- orthorhombic CaHf$_4$N$_6$ in Cmcm, (001) facet: ML-DFT (r2SCAN) surface energy σ 1.64 J/m²
- K2Cu2USe4 in C2/m, (31-1) surface: ML-r²SCAN+rVV10 surface energy σ 0.47 J/m²
- cubic Mo$_3$Fe in Pm-3n, (321) facet: ML-DFT (r2SCAN) surface energy σ 3.08 J/m²
- (001) HoFe4Mg5 surface in No. 123: ML-DFT (r2SCAN) surface energy σ 0.88 J/m²